Properties predicted by machine learning for materials that may not exist (not calculations):

[ML-r2SCAN+rVV10] KBa7Te2BrF7 [C2/m]: reflectance (550 nm) = 8.4 %
[ML-r2SCAN meta-GGA] tetragonal NIn2Al [P4/mmm, tetragonal]: reflectance (633 nm) = 67.3 %
[ML-r2SCAN+rVV10] PdSnO3 [P-1], at 300 K: four phonon percent of heat carrying phonons scattering = 5.80
[ML-r2SCAN meta-GGA] TbZrGe [I4/mmm]: reflectance (550 nm) = 47.3 %